Surrogate-model predictions

ML-estimated r2SCAN gives Mn migration by the interstitial mechanism in C (space group Fd-3m) (diamond-cubic, charge +3) a migration barrier of 2.39 eV.
estimated HSE06 gives a complex of Si incorporated on the Ti sublattice and a Ti vacancy (Si_Ti–V_Ti) in rutile titanium dioxide a binding energy (positive if they attract) (between neutral defects) of 0.31 eV.
ML-HSE06 predicts that a complex of As on a lattice site and the Li interstitial (As_Ge–Li_i) in germanium has a binding energy (positive if they attract) (Fermi level at mid-gap) of -0.33 eV.
ML-predicted HSE06 predicts that a complex of F incorporated on the Te sublattice and La incorporated on the Zn sublattice (F_Te–La_Zn) in zinc telluride (remark: shallow levels aren't counted) has a transition level above valence band (0/-1) of 2.22 eV.